Predictions of a model fitted to DFT for materials that may not exist (not calculations).

With ML-HSE06, we obtain for ZnCsH3 (P21/c) an estimated band gap of 4.71 eV.

Calculations on melt-quenched amorphous Te48S27Ge25 with ML-r²SCAN with HSE06's shift (remark: a learned potential made the glass; this method failed a lab check) yield an estimated Tauc gap of 0.82 eV.